Neural-network predictions for real and hypothetical materials (not calculations)

When non-crystalline Si<sub>25.3</sub>Zr<sub>6.2</sub>Ta<sub>5.1</sub>O<sub>38</sub>N<sub>25.3</sub> is calculated with ML-r²SCAN+rVV10 (remark: a learned potential made the glass), the E-modulus is 129 GPa.
When non-crystalline Si<sub>17.7</sub>Hf<sub>15.7</sub>O<sub>66.7</sub> is calculated with ML-r²SCAN+rVV10 (remark: a learned potential made the glass), the E-modulus is 87 GPa.
We ran ML-r²SCAN+rVV10 on non-crystalline Ge<sub>13</sub>Hf<sub>8.1</sub>Ti<sub>5.8</sub>Nb<sub>5.5</sub>O<sub>67.6</sub> (remark: a learned potential made the glass) and found that its E-modulus is 83 GPa.
When non-crystalline B<sub>26.4</sub>Si<sub>16.2</sub>O<sub>28.7</sub>N<sub>28.7</sub> is calculated with ML-r²SCAN+rVV10 (remark: a learned potential made the glass), the E-modulus is 96 GPa.